Learned estimates of DFT results for possibly hypothetical materials (not simulated directly)

## Hf5Ga3/SiGe(001) Schottky junction
ML-r2SCAN with HSE06 band edges results
remark: this method failed a lab check
electron barrier: 0.50 eV

## tetragonal Cu6Ga2Hf in P4/mmm, No. 123, (103)-oriented surface
ML-RPBE results
adsorption energy of CO by RPBE: -1.14 eV